Surrogate-model predictions

ThTe(110) covered by VRh3(100) by surrogate r2SCAN+rVV10 → W_sep 3.35 J/m²
Ta5Si3(211) covered by fcc Co(100) by surrogate r2SCAN+rVV10 → W_sep 4.67 J/m²
P6/mmm LaCu2(10-10) on Im-3m Li(111) by surrogate r2SCAN+rVV10 → W_sep 1.98 J/m²
Y2Si2O7(110) covered by Ca(111) by surrogate r2SCAN+rVV10 (remark: this method failed a lab check: work of separation) → W_sep 1.1 J/m²
LiTl(100) covered by TiSi(210) by surrogate r2SCAN+rVV10 → W_sep 1.47 J/m²
PtSe2(0001) covered by CrB4(001) by surrogate r2SCAN+rVV10 → W_sep 1.17 J/m²
Fe(100) covered by fcc Co(111) by surrogate r2SCAN+rVV10 → W_sep 4.7 J/m²
BaO2(001) covered by NbAs(001) by surrogate r2SCAN+rVV10 (remark: this method failed a lab check: work of separation) → W_sep 4.34 J/m²
BaPd(111) covered by Nb5Ge3(110) by surrogate r2SCAN+rVV10 → W_sep 2.19 J/m²
tetragonal GeO2(110) covered by CdZnTe2(112) [zincblende (110)] by surrogate r2SCAN+rVV10 → W_sep 0.78 J/m²
P4/nmm AgLaOS(001) on Pm-3m KMgF3(100) by surrogate r2SCAN+rVV10 → W_sep 0.72 J/m²
CdAs2(100) covered by Ti2GaN(0001) by surrogate r2SCAN+rVV10 (remark: this method failed a lab check: work of separation) → W_sep 3.25 J/m²
SnF4(001) covered by Ti(0001) by surrogate r2SCAN+rVV10 (remark: this method failed a lab check: work of separation) → W_sep 4.71 J/m²
Fm-3m Mg2Si(110) on P21/c Sr2B2O5(001) by surrogate r2SCAN+rVV10 → W_sep 0.91 J/m²
AgBr(100) covered by VN(100) by surrogate r2SCAN+rVV10 (remark: this method failed a lab check: work of separation) → W_sep 0.83 J/m²
P21/m Nb2Se3(10-1) on R-3c AlF3(11-20) by surrogate r2SCAN+rVV10 (remark: this method failed a lab check: work of separation) → W_sep 0.44 J/m²
Hf(0001)/Re-terminated rhenium diboride-structured ReB2(0001) interface by surrogate r2SCAN+rVV10 (remark: this method has passed no lab check, and failed one on pairs that react) → W_sep 5.08 J/m²
AuSn4(010) covered by Ta2C(0001) by surrogate r2SCAN+rVV10 → W_sep 3.15 J/m²
Pnma Ni3B(001) on Fm-3m NbC(100) by surrogate r2SCAN+rVV10 → W_sep 3.27 J/m²
Ni3N(11-21) covered by RuO2(110) by surrogate r2SCAN+rVV10 → W_sep 2.54 J/m²
Pd2Si(11-21) covered by Sm(0001) by surrogate r2SCAN+rVV10 → W_sep 3.01 J/m²
P4/mmm TiAl(110) on Fd-3m Si(111) by surrogate r2SCAN+rVV10 (remark: this method failed a lab check: work of separation) → W_sep 2.77 J/m²
TiSi2(010) (Cmcm) covered by PtIn2(110) by surrogate r2SCAN+rVV10 → W_sep 2.48 J/m²
LaYO3(001) covered by Ag3PO4(110) by surrogate r2SCAN+rVV10 → W_sep 1.37 J/m²
YNi2(111) covered by TaO2(100) by surrogate r2SCAN+rVV10 → W_sep 2.14 J/m²
RuAl(110) on Ta2C(01−12) (anti-CdI2 structure) by surrogate r2SCAN+rVV10 (remark: this method has passed no lab check, and failed one on pairs that react) → W_sep 3.96 J/m²
Pm-3m HfRu(111) on P-6m2 MoP(10-10) by surrogate r2SCAN+rVV10 → W_sep 4.48 J/m²
SrCN2(01-12) covered by RuB2(110) by surrogate r2SCAN+rVV10 (remark: this method failed a lab check: work of separation) → W_sep 1.46 J/m²
VB(001) covered by HoRh(110) by surrogate r2SCAN+rVV10 → W_sep 3.93 J/m²
Ag(110) covered by Ta2C(10-10) by surrogate r2SCAN+rVV10 → W_sep 3.06 J/m²
Fm-3m Ir2P(110) on Cmcm HfGe2(021) by surrogate r2SCAN+rVV10 → W_sep 2.76 J/m²
Fm-3m Pt(100) on Pnma FeB(110) by surrogate r2SCAN+rVV10 → W_sep 4.55 J/m²